Estimates from a network trained on simulations for real and hypothetical materials (not calculations).

formula, space group, case, theory, VBM depth below vacuum [eV]
Sr5Fe4S11, "Pmn21, no. 31", "(100) surface plane, from the bulk band edges", ML-r²SCAN+rVV10, 4.80
sodium tetraselenoantimonate, "I-43m, no. 217", "(110) surface plane, from the bulk band edges", ML-HSE06, 4.90
C2H4NaO5Ir, "P21/c, no. 14", "(001) surface plane, from the bulk band edges", ML-HSE06, 5.93
Sn4Se3O, "P-1, no. 2", "(1-12) surface plane, from the bulk band edges", ML-r²SCAN+rVV10, 4.92
Mg3MnV2O6, "P2/m, no. 10", "(20-1) surface plane, from the bulk band edges", ML-HSE06, 3.13
strontium dihydroxide, "Pnma, no. 62", "(100) surface plane, from the bulk band edges", ML-HSE06, 6.02
trimagnesium diarsenide, "Ia-3, no. 206", "(111) surface plane, from the bulk band edges", ML-r2SCAN, 4.43
Pb2ThS4, I-42d, "(110) surface, from the bulk band edges", ML-HSE06, 5.89
Y3Fe2Ga3O12 garnet, -, "(211) surface plane, from the bulk band edges", ML-HSE06, 7.44
HgSrTe2, I-42d, "(001) surface, from the bulk band edges", ML-r²SCAN+rVV10, 5.56
Fe6O5F7, "C2, no. 5", "(13-1) surface plane, from the bulk band edges", ML-r²SCAN+U, 6.36
CaSn2Br2Cl4, "C2/m, no. 12", "(101) surface plane, from the bulk band edges", ML-HSE06, 6.91
Na24Al7InF48, "P-1, no. 2", "(1-21) surface plane, from the bulk band edges", ML-HSE06, 9.23
Cd2As2Se6, R-3, "(10-14) surface, from the bulk band edges", ML-HSE06, 6.09
MgFeVMo3O14, P1, "(010) surface, from the bulk band edges", ML-r2SCAN, 8.62
CsVO2, "P212121, no. 19", "(001) surface plane, from the bulk band edges", ML-HSE06, 2.51
CaGd2O4, "Pnma, no. 62", "(100) surface plane, from the bulk band edges", ML-HSE06, 5.24
barium metaniobate, "Pbcn, no. 60", "(010) surface plane, from the bulk band edges", ML-HSE06, 7.81
HfTiCu2Ag2S6, "P-1, no. 2", "(001) surface plane, from the bulk band edges", ML-HSE06, 5.17
Ba2Nb2XeO11, P-1, "(001) surface, from the bulk band edges", ML-r2SCAN, 6.58
SrMgCl4, I4/mcm, "(112) surface, from the bulk band edges", ML-r2SCAN, 8.09
Yb(H2SbO2)3, C2/m, "(100) surface, from the bulk band edges", ML-r²SCAN+rVV10, 5.48
MgAl2N2, P-3m1, "(10-11) surface, from the bulk band edges", ML-r2SCAN, 3.23
NiIn2S4, Imma, "(011) surface, from the bulk band edges", ML-HSE06, 5.80